Surrogate-model predictions

Task: estimate the estimated r2SCAN+rVV10 result for P-3m1 HfSe2 (0001) covered by Pnma Ca3SiO (110).
Answer: W_sep 0.95 J/m^2

Task: estimate the estimated r2SCAN+rVV10 result for an Al (111)/polar orthorhombic hafnia-structured ZrO2 (210) stack (remark: this method failed a lab check: a work of adhesion's change between two substrates).
Answer: W_sep 1.29 J/m^2

Q: What does estimated r2SCAN+rVV10 give for Fm-3m Co2MnGa(100) on Pm-3m SrMg(100)?
A: The W_sep is 3.02 J/m^2.

Task: estimate the estimated r2SCAN+rVV10 result for Fm-3m Cs2GeF6(111) on Pm-3m SrMnO3(111).
Answer: W_sep 0.45 J/m^2

Task: estimate the estimated r2SCAN+rVV10 result for P-3m1 MgI2 (0001) covered by Fm-3m DyH2 (110) (remark: this method failed a lab check: work of separation).
Answer: W_sep 0.24 J/m^2

Task: estimate the estimated r2SCAN+rVV10 result for Fm-3m Mg2Ge (111) covered by R-3c Ti2O3 (0001) (remark: this method failed a lab check: work of separation).
Answer: W_sep 1.46 J/m^2

Task: estimate the estimated r2SCAN+rVV10 result for P63/mcm Sc5Si3 (10-10) covered by P63/mmc NiSb (10-11).
Answer: W_sep 3.16 J/m^2

Q: What does estimated r2SCAN+rVV10 give for I4/mcm CuAl2 (110) covered by Pm-3m VTc (111)?
A: The W_sep is 4.51 J/m^2.